All values below are estimates from a machine-learned model of what the named method would give, not calculations or measurements. Some random noise has been added.

The ML-r²SCAN prediction for the dopant segregation energy (best interface site relative to the semiconductor interior, negative if the interface is preferred) of interstitial zinc sitting between the Rh (fcc) film and the Si(111) surface (remark: an idealized interface) is -2.5 eV.
System: SrO(001) coated with Ag(111), with 7.6 atoms of oxygen per square nanometre at the boundary (remark: not checked against measurements); functional: ML-r²SCAN; interfacial work of separation: 0.93 J/m².
Estimated interstitial trapping energy for one manganese atom in an interstitial position bound to a cluster of four Se substituted next to a vacancy in diamond-cubic Ge (Fd-3m) (remark: all defects neutral) (ML-HSE): 1.3 eV.
This section concerns Si on O's site next to interstitial Co in alpha-quartz GeO2 (P3121), whose binding energy (positive if they attract) (between neutral defects) in ML-HSE is 4.4 eV.
System: one beryllium atom in place of a host Si atom at the junction of Sc (hcp) and SiGe(110) (remark: an idealized interface); functional: ML-r²SCAN; segregation energy per atom (most stable interface position minus a position inside the semiconductor): about -1.2 eV.
Question: For a vacancy of Si next to Bi on Si's site in HfSiO4 (I41/amd), what is the binding energy (positive if they attract) (between neutral defects) in ML-HSE? Answer: 5.7 eV.
The predicted interfacial work of separation for a layer of K(110) on a substrate of LaB6(111) with 9.4 atoms of zirconium per square nanometre sandwiched between them (remark: this method has passed no lab check, and failed one on pairs that react), using ML-r2SCAN+rVV10, is 0.8 J/m².
[ML-HSE] The association energy (neutral pair from neutral constituents, isolated defects minus complex) for a vacancy–zirconium defect pair (Va<sub>Cu</sub>–Zr<sub>i</sub>) in Cu<sub>2</sub>O (Pn-3m, no. 224) is about 2.3 eV.
Here the total binding energy for a single BZn3V defect in diamond cubic Si (Fd-3m) (remark: all defects neutral) is given by ML-HSE as 5.4 eV.
For an In–N defect pair (In_Ge–Nᵢ) in zinc-blende SiGe (chemically ordered alloy), we find the ML-HSE Eb (isolated defects minus complex) for neutral pair from neutral constituents to be 1.4 eV.
The ML-r2SCAN+rVV10 result for the relaxed interfacial work of separation of a film of Nb(110) on Ru-terminated RuSi(111) with 4.3e14 boron atoms per square centimetre at the interface (remark: this method has passed no lab check, and failed one on pairs that react) is 4.9 J/m².
Within the ML-r²SCAN approximation, the work of separation for a film of Ni(111) on ZnAl2O4(001) with nitrogen at an areal density of 9.2 nm^-2 at the interface (remark: not checked against measurements) takes the value about 0.6 J/m².
Going by ML-HSE, the binding energy for neutral pair from neutral constituents (isolated defects minus complex) for a Pt substitutional on Si neighboring a missing O atom in HfSiO4 (I41/amd, No. 141) should be 6.8 eV.
The ML-r2SCAN+rVV10 number for the relaxed work of separation (cost per unit area of detaching the film, with the impurity on the more favourable face) of Ru(0001) deposited over 8.2 atoms/nm² of chlorine on TaB(111) (remark: this method has passed no lab check, and failed one on pairs that react) is 0.8 J/m².
We report the ML-HSE association energy (positive means attraction) for neutral defects for an iron interstitial complexed with sodium incorporated on the germanium sublattice in zinc-blende Si0.5Ge0.5 (alloy with ordered site occupancy) as 2.4 eV.
Estimated binding energy (positive means attraction) for neutral defects for a pair made of a monovacancy and the tungsten interstitial in silicon-I (ML-HSE): 2.4 eV.
In ML-HSE, the binding energy (positive if bound) for neutral pair from neutral constituents associated with Br on Ge's site next to Cr on Si's site in zinc-blende SiGe (F-43m, an ordered alloy) is about 2.18 eV.
